crystal  symmetry  method  DFT+SOC formation energy [eV atom⁻¹]
Rh2IrAu  P4/mmm  ML-r²SCAN  0.1